Neural-network predictions for known or invented materials

1. RaO [Pm-3n]: ML-r2SCAN+rVV10 energy offset of the second conduction band from the first 1.93 eV
2. YP5O14 [C2/c, monoclinic]: ML-DFT (r2SCAN) energy offset of the second conduction band from the first 0.57 eV
3. NaB2H6N2 [Pbca, orthorhombic]: ML-r2SCAN+rVV10 energy offset of the second conduction band from the first 0.11 eV
4. Ge3H5ClCu2N4S [C2/c, monoclinic]: ML-r2SCAN+rVV10 energy offset of the second conduction band from the first 0.38 eV
5. bismuth indium tungsten oxide (BiInWO6) [P-31c, trigonal]: ML-DFT (r2SCAN) energy offset of the second conduction band from the first 0.54 eV
6. C4H10O2SSn [Pnma]: ML-r2SCAN+rVV10 energy offset of the second conduction band from the first 0.09 eV
7. Pb5P3O12Br [P63/m, hexagonal]: ML-DFT (r2SCAN) energy offset of the second conduction band from the first 0.15 eV
8. RbTl3Cr2O14H6 [P-4, tetragonal]: ML-DFT (r2SCAN) energy offset of the second conduction band from the first 0.18 eV
9. SiBr2F2 [P-3m1, trigonal]: ML-r2SCAN+rVV10 energy offset of the second conduction band from the first 1.27 eV
10. Ag2SnIBr2 [P21/m, monoclinic]: ML-r2SCAN+rVV10 energy offset of the second conduction band from the first 0.42 eV
11. silver scandium selenide (AgSc3Se5) [C2/m, monoclinic]: ML-r2SCAN+rVV10 energy offset of the second conduction band from the first 0.18 eV
12. cesium rubidium fluoride (CsRb2F3) [Immm, orthorhombic]: ML-DFT (r2SCAN) energy offset of the second conduction band from the first 1.41 eV
13. Rb2BeFeP2 [P-6m2]: ML-r2SCAN+rVV10 energy offset of the second conduction band from the first 0.22 eV
14. Sn3Zn10Zr2As10I10 [P-1, triclinic]: ML-r2SCAN+rVV10 energy offset of the second conduction band from the first 0.21 eV
15. FeMnBaAsO8 [P21/c, monoclinic]: ML-DFT (r2SCAN) energy offset of the second conduction band from the first 0.02 eV
16. C2H2ZnIN3S [Pbcn, orthorhombic]: ML-r2SCAN+rVV10 energy offset of the second conduction band from the first 0.00 eV
17. Y6RuPb14S7Br24 [R-3m]: ML-r2SCAN+rVV10 energy offset of the second conduction band from the first 0.11 eV
18. Cd14Ti2RbCsSe19 [P21212, orthorhombic]: ML-r2SCAN+rVV10 energy offset of the second conduction band from the first 0.19 eV
19. potassium tin bromide (K2SnBr4) [P21212, orthorhombic]: ML-r2SCAN+rVV10 energy offset of the second conduction band from the first 0.03 eV
20. iron tungsten oxide (Fe2WO4) [P-1, triclinic]: ML-DFT (r2SCAN) energy offset of the second conduction band from the first 0.19 eV
21. PdGeTe3 [C2/m, monoclinic]: ML-r2SCAN+rVV10 energy offset of the second conduction band from the first 0.30 eV
22. InAlTeSe3S3 [P-421m, tetragonal]: ML-DFT (r2SCAN) energy offset of the second conduction band from the first 0.06 eV
23. C12H18N4O6U [P-1, triclinic]: ML-r2SCAN+rVV10 energy offset of the second conduction band from the first 0.06 eV
24. Tl2Ti3O9 [P63/m]: ML-DFT (r2SCAN) energy offset of the second conduction band from the first 0.55 eV